Estimated by a model fitted to DFT

{"formula": "monoclinic HfO2", "sg": "P21/c", "case": "vacancy of Hf next to interstitial Cu", "xc": "ML-estimated HSE06 hybrid DFT", "remark": "shallow levels aren't counted", "ε(3-/2-) − Ev [eV]": 3.59}